# Properties predicted by machine learning for possibly hypothetical materials

Calculations on KLi₃Ni(C₂O₄)₃ (space group C2/c, #15) with ML-r²SCAN+U yield an elastic modulus c13 of 23 GPa.

Calculations on Sc2Pt6Al (space group C2/m) with ML-r2SCAN yield an elastic modulus c13 of 144 GPa.

With ML-r2SCAN, we obtain for La₂Ru₄SbIn₃ (space group P-4m2, #115) an elastic modulus c13 of 98 GPa.

With ML-r2SCAN, we obtain for Ni4AgGa2 (space group R-3m) an elastic modulus c13 of 100 GPa.